According to ML-HSE06 + spin-orbit coupling, MgSe/GaAs0.8125P0.1875 on In0.25Al0.75As(001) (remark: this method failed a lab check) has a valence band offset ΔE_v (positive if lower in GaAs₀.₈₁₂₅P₀.₁₈₇₅) of -1.84 eV.
According to ML-HSE06 + spin-orbit coupling, the In₀.₈₁₂₅Al₀.₁₈₇₅As/Hg₀.₃₁₂₅Cd₀.₁₈₇₅Mg₀.₅S₀.₃₁₂₅Se₀.₆₈₇₅ heterojunction (substrate: In₀.₂₅Al₀.₇₅Sb(001)) (remark: this method failed a lab check) has a valence band offset ΔE_v (positive if lower in Hg₀.₃₁₂₅Cd₀.₁₈₇₅Mg₀.₅S₀.₃₁₂₅Se₀.₆₈₇₅) of 0.85 eV.
According to ML-HSE06 + spin-orbit coupling, the In₀.₁₈₇₅Al₀.₈₁₂₅As/In₀.₆₂₅Al₀.₃₇₅As₀.₄₃₇₅P₀.₅₆₂₅ heterojunction (substrate: InP(001)) (remark: this method failed a lab check) has a valence band offset ΔE_v (positive if lower in In₀.₆₂₅Al₀.₃₇₅As₀.₄₃₇₅P₀.₅₆₂₅) of 0.05 eV.
According to ML-HSE06 + spin-orbit coupling, the In₀.₁₂₅Al₀.₁₈₇₅Ga₀.₆₈₇₅As/In₀.₄₃₇₅Al₀.₅₆₂₅As₀.₈₁₂₅Sb₀.₁₈₇₅ heterojunction (substrate: GaAs₀.₉₃₇₅Sb₀.₀₆₂₅(001)) (remark: this method failed a lab check) has a valence band offset ΔE_v (positive if lower in In₀.₄₃₇₅Al₀.₅₆₂₅As₀.₈₁₂₅Sb₀.₁₈₇₅) of -0.24 eV.
According to ML-HSE06 + spin-orbit coupling, the Ge/In₀.₅Al₀.₅P heterojunction (substrate: Si₀.₃₇₅Ge₀.₆₂₅(001)) (remark: this method failed a lab check) has a valence band offset ΔE_v (positive if lower in In₀.₅Al₀.₅P) of 1.32 eV.
According to ML-HSE06 + spin-orbit coupling, the InAs₀.₃₇₅P₀.₀₆₂₅Sb₀.₅₆₂₅/InAs₀.₆₈₇₅P₀.₃₁₂₅ heterojunction (substrate: InP(001)) (remark: this method failed a lab check) has a valence band offset ΔE_v (positive if lower in InAs₀.₆₈₇₅P₀.₃₁₂₅) of 0.79 eV.
According to ML-HSE06 + spin-orbit coupling, the In₀.₃₇₅Ga₀.₆₂₅As/Al₀.₁₈₇₅Ga₀.₈₁₂₅As₀.₁₂₅Sb₀.₈₇₅ heterojunction (substrate: GaSb(001)) (remark: this method failed a lab check) has a valence band offset ΔE_v (positive if lower in Al₀.₁₈₇₅Ga₀.₈₁₂₅As₀.₁₂₅Sb₀.₈₇₅) of -0.23 eV.
According to ML-HSE06 + spin-orbit coupling, the InAs₀.₁₈₇₅P₀.₈₁₂₅/In₀.₃₁₂₅Al₀.₆₈₇₅As heterojunction (substrate: InP(110)) (remark: this method failed a lab check) has a valence band offset ΔE_v (positive if lower in In₀.₃₁₂₅Al₀.₆₈₇₅As) of -0.03 eV.